Output of a DFT surrogate for known or invented materials (not first-principles results):

ML-r²SCAN predicts that amorphous Mo62Co27P11 (remark: a learned potential made the glass) has a material density of 9.39 g/cm^3.
ML-HSE06 predicts that ZnMoO4 (C2/c, monoclinic) has an estimated Eg of 4.17 eV.